Output of a DFT surrogate for known or invented materials

Calculations on the (010) surface of Mg2Ge2C (Cmmm) with ML-RPBE yield a DFT-RPBE CO adsorption energy of -0.40 eV.
With ML-RPBE, we obtain for the NaCl-type NdS(100) surface a DFT-RPBE adsorption energy E_ads of H of 0.35 eV.
With ML-RPBE, we obtain for the Zr3HfB4(100) surface (Pm-3m, no. 221) a DFT-RPBE adsorption energy E_ads of O of -2.70 eV.
Calculations on the (010) surface of Ca5Al2Bi6 (Pbam) with ML-DFT-r2SCAN yield an energy of adsorption of NH3 (r²SCAN meta-GGA) of -0.93 eV.
Calculations on the Mn2Si14W9Au6(110) surface (I4mm, no. 107) with ML-RPBE yield a DFT-RPBE adsorption energy E_ads of H of -0.43 eV.
Calculations on the (011) surface of Sr4Ag2O (P21/m) with ML-DFT-r2SCAN yield an energy of adsorption of H2O (r²SCAN meta-GGA) of -0.90 eV.
With an ML model of the study of adsorption in HSE06+D4 (starting from r²SCAN's structures), we obtain for the GaCs3O3(20-1) surface (C2/m, no. 12) a hydrogen adsorption energy E_ads at the HSE06-D4 level of 0.06 eV.
Calculations on the Al3YCe4N8(0001) surface (R3, no. 146) with ML-RPBE yield a DFT-RPBE adsorption energy E_ads of N of -0.26 eV.
Calculations on the In2Zr(311) surface (Cmmm, no. 65) with ML-DFT-r2SCAN yield a meta-GGA (r2SCAN) adsorption energy for *O of -2.11 eV.
Calculations on the (107) surface of Th3Cu10Mo3As4O11 (I4/mmm) with an ML model of the study of adsorption in HSE06+D4 (starting from r²SCAN's structures) yield a hydrogen adsorption energy E_ads at the HSE06-D4 level of -0.76 eV.
Calculations on the (10-10) surface of Y3B4Bi2 (P-3m1) with an ML model of the study of adsorption in HSE06 (starting from r²SCAN's structures) yield a HSE06 adsorption energy of OH of -1.97 eV.
With ML-RPBE, we obtain for the (10-13) surface of SrGa2O4 (P6322) a DFT-RPBE adsorption energy E_ads of H of -0.29 eV.